Values estimated by a neural network for materials that may not exist (not calculations).

YNi6Sn6 [Immm] by ML-DFT-r2SCAN -> bulk modulus 127 GPa
BaSmLa2O5 [P4/mmm] by ML-r2SCAN+U -> bulk modulus 108 GPa